Estimates for ideal, clean interfaces

With ML-estimated r²SCAN+rVV10, we obtain for ScS(100) on YZn(110) an ideal work of separation of 1.3 J/m2.
Calculations on tetragonal MoO$_{2}$(101) on Pd$_{7}$Se$_{2}$(100) with ML-estimated r²SCAN+rVV10 yield an ideal work of separation of 1.7 J/m2.
Calculations on ZrH$_{2}$(101) on InP(110) with ML-estimated r²SCAN+rVV10 (remark: this method failed a lab check: work of separation) yield an ideal work of separation of 1.3 J/m2.
Calculations on Hf(10$\bar{1}$1) on AlSb(100) with ML-estimated r²SCAN+rVV10 (remark: this method failed a lab check: work of separation) yield an ideal work of separation of 2.5 J/m2.
With ML-estimated r²SCAN+rVV10, we obtain for LaSe(100) on WB(112) an ideal work of separation of 2.2 J/m2.
Calculations on R-3m Bi(0001) on P63/mcm Zr5Si3(0001) with ML-estimated r²SCAN+rVV10 yield an ideal work of separation of 2 J/m2.
Calculations on Fm-3m Co2FeAl(110) on Pm-3n W(110) with ML-estimated r²SCAN+rVV10 yield an ideal work of separation of 4.7 J/m2.
With ML-estimated r²SCAN+rVV10, we obtain for Ca(111) on Nb$_{2}$AlC(0001) an ideal work of separation of 2.2 J/m2.